Estimates from a network trained on simulations for possibly hypothetical materials (not calculations):

When Na2Al3AsRh4 [P-62m] is calculated with ML-r²SCAN, the intrinsic resistivity at 300 K is 21 uOhm cm.

When the interface between Tl(0001) and lithiophosphate-type Li3PO4(010) is calculated with ML-r2SCAN+rVV10 (remark: this method failed a lab check), the ideal work of separation is 0.3 J m⁻².

We ran ML-r²SCAN on a Nb3Ir contact to β-Ga2O3(010) and found that its interfacial energy is 0.8 J m⁻².

We ran ML-r2SCANh on SrAl2O4 [P21/c] and found that its electronic dielectric constant is 2.7.